Approximate values: calculated results with some random noise added.

For Bi₂Al₄O₉(100) on a WSe₂(0001) substrate, we find the approximate r2SCAN+rVV10 with HSE06 band edges ΔE_c (film relative to the substrate) to be 2.57 eV.
The approximate r2SCAN functional places the energy to transfer the dopant from the Si₀.₅Ge₀.₅ interior to the interface for the Si₀.₅Ge₀.₅/Si(001) heterojunction with Bi on an interfacial Ge or Si site (incorporated dose: 0.84x10^14 at/cm2) (remark: the alloy is an ordered stand-in) at about 0.0 eV.
With approximate r2SCAN, the E_seg per defect for a Σ27(115) grain boundary in Rh with P in hole 1 is -1.74 eV.
Within the approximate HSE06 approximation, the binding energy for Ga_Al′′ + Y_Al× -> (Ga_Al-Y_Al)′′ (energy cost of separating the pair) for Ga on Al's site next to Y on Al's site in alpha-Al2O3 (R-3c) (remark: some electrons of Ga_Al(-2) may be the host's own) takes the value about 0.62 eV.
Here the (+3/+2) triple donor level above the valence band for a Mg substitutional on Hf complexed with a N substitutional on O in monoclinic hafnium oxide (P2₁/c) (remark: Mg_Hf–N_O(+3) has rearranged away from the named sites) is given by approximate PBE0 as 1.7 eV.
